Rough figures, taken from calculations and perturbed at random

Task: estimate the approximate HSE06 result for the carbon-silicon pair ($\mathrm{C_{O}}$–$\mathrm{Si_{Hf}}$) in monoclinic HfO$_2$.
Answer: charge-state transition level (3+/2+) referenced to the VBM 2.45 eV

Q: What does approximate HSE06 give for the nitrogen-scandium pair ($\mathrm{N_{C}}$–$\mathrm{Sc_{Si}}$) in 4H-SiC (#186) (remark: at or just beyond a band edge in HSE06)?
A: The donor ionization energy (+/0) is 2.85 eV.

Task: estimate the approximate HSE06 result for the silicon-hydrogen pair ($\mathrm{Si_{B}}$–$\mathrm{H_{i}}$) in h-BN (#194).
Answer: pairing energy (($\mathrm{Si_{B}}$–$\mathrm{H_{i}}$)$^{0}$ formed from $\mathrm{Si_{B}}^{+}$ + $\mathrm{H_{i}}^{-}$, positive if bound) 2.79 eV